Learned estimates of DFT results for known or invented materials (not calculations)

compound & theory & remark & result \\
\hline
Sb(0001) on TiAl-ended Ti3AlN(001) (antiperovskite structure) & ML-r2SCAN+rVV10 & this method failed a lab check & ideal work of separation 1.43 J/m2 \\
a-Zr–H (79 at.% Zr and 21 at.% H, mass density 1.958 g cm⁻³) & ML-r2SCAN+rVV10 & a learned potential made the glass & E$_{form}$ -0.12 eV atom⁻¹ \\